| crystal | space group | method | rms band velocity at the Fermi level [×10⁵ m/s] |
|---|---|---|---|
| hexagonal Ti3Pt2Ge3 | P-62m | ML-r²SCAN | 2.69 |